Machine-learning estimates (not calculations):

hexagonal AlC2SbV4 (P-6m2) | ML-r²SCAN | unscreened free-carrier plasma energy ħω_p: 3.59 eV
tetragonal Ca2Cu4Ga3Mg (P-4m2) | ML-r²SCAN | unscreened free-carrier plasma energy ħω_p: 5.70 eV
Ba14Ca10Hf3NbMo8 (P3) | ML-r²SCAN | unscreened free-carrier plasma energy ħω_p: 1.38 eV
hexagonal Ag4Au6LaMg4 (P6/mmm) | ML-r²SCAN | unscreened free-carrier plasma energy ħω_p: 4.73 eV